Learned estimates of DFT results for possibly hypothetical materials

compound; space group; theory; RMS Fermi velocity [×10⁵ m/s]
TiSr2GeSe5; Cmc2_1; ML-r2SCAN+rVV10; 2.4
PrCu2Pd; Fm-3m; ML-DFT (r2SCAN); 6.0